{"formula": "a-SiO2/a-HfO2 (oxide layer: 75% Tl + 25% Sn)", "xc": "ML-r²SCAN", "remark": "a learned potential made the glass; this method failed a lab check; the HfO2 is largely crystalline", "ΔVt [V]": -0.964}
{"formula": "ZrO_x-inserted amorphous SiO2/HfO2", "xc": "ML-r²SCAN", "remark": "a learned potential made the glass; this method failed a lab check; the HfO2 is largely crystalline", "ΔVt [V]": -0.091}
{"formula": "amorphous SiO2/HfO2 with an oxide layer of 50% Rb and 50% P", "xc": "ML-r²SCAN", "remark": "a learned potential made the glass; this method failed a lab check; the HfO2 is largely crystalline", "ΔVt [V]": -1.205}
{"formula": "amorphous SiO2–HfO2 dielectric stack whose boron oxide interlayer contains 3.6×10¹⁴ cations per square centimetre", "xc": "ML-r²SCAN", "remark": "a learned potential made the glass; this method failed a lab check; the HfO2 is largely crystalline", "ΔVt [V]": -0.140}
{"formula": "GaO_x-inserted amorphous SiO2/HfO2", "xc": "ML-r²SCAN", "remark": "a learned potential made the glass; this method failed a lab check; the HfO2 is largely crystalline", "ΔVt [V]": 0.134}
{"formula": "amorphous SiO2–HfO2 dielectric stack whose scandium oxide interlayer contains 3.6×10¹⁴ cations per square centimetre", "xc": "ML-r²SCAN", "remark": "a learned potential made the glass; this method failed a lab check; the HfO2 is largely crystalline", "ΔVt [V]": -0.118}
{"formula": "a-SiO2/a-HfO2 (oxide layer: 75% V + 25% Mo)", "xc": "ML-r²SCAN", "remark": "a learned potential made the glass; this method failed a lab check; the HfO2 is largely crystalline", "ΔVt [V]": -0.239}
{"formula": "a-SiO2/a-HfO2 (oxide layer: 75% Sn + 25% Ca)", "xc": "ML-r²SCAN", "remark": "a learned potential made the glass; this method failed a lab check; the HfO2 is largely crystalline", "ΔVt [V]": -0.253}